Estimates from a network trained on simulations for materials that may not exist:

At the ML-r2SCAN level, a-SiO2/a-HfO2 (oxide layer: 50% Ga + 50% Y, 10.9×10¹⁴ cations/cm²) (remark: a learned potential made the glass; this method failed a lab check; the HfO2 is largely crystalline) shows a threshold shift of -0.173 V. At the ML-r2SCAN level, an amorphous SiO2/HfO2 stack with an oxide layer whose cations are 75% actinium and 25% sodium (remark: a learned potential made the glass; this method failed a lab check; the HfO2 is largely crystalline) shows a threshold shift of -0.920 V. At the ML-r2SCAN level, an amorphous SiO2/HfO2 stack with an oxide layer whose cations are 75% boron and 25% molybdenum (remark: a learned potential made the glass; this method failed a lab check; the HfO2 is largely crystalline) shows a threshold shift of -0.197 V. At the ML-r2SCAN level, a-SiO2/a-HfO2 (oxide layer: 50% Nb + 50% Yb, 3.6×10¹⁴ cations/cm²) (remark: a learned potential made the glass; this method failed a lab check; the HfO2 is largely crystalline) shows a threshold shift of -0.084 V. According to ML-r2SCAN, an amorphous SiO2/HfO2 stack with an oxide layer whose cations are 50% germanium and 50% strontium (remark: a learned potential made the glass; this method failed a lab check; the HfO2 is largely crystalline) has a threshold shift of -0.633 V. According to ML-r2SCAN, an amorphous SiO2/HfO2 stack with an oxide layer whose cations are 75% lithium and 25% lanthanum (remark: a learned potential made the glass; this method failed a lab check; the HfO2 is largely crystalline) has a threshold shift of -0.836 V. At the ML-r2SCAN level, amorphous SiO2/HfO2 with an oxide layer of 75% Li and 25% Y (remark: a learned potential made the glass; this method failed a lab check; the HfO2 is largely crystalline) shows a threshold shift of -0.757 V. According to ML-r2SCAN, amorphous SiO2/HfO2 with an oxide layer of 50% Be and 50% Ce (remark: a learned potential made the glass; this method failed a lab check; the HfO2 is largely crystalline) has a threshold shift of -0.318 V.